Crystal  Symmetry  Method  Constant-volume specific heat capacity at 298 K [J/g·K]
IrGa3As2  P1  ML-r2SCAN meta-GGA  0.25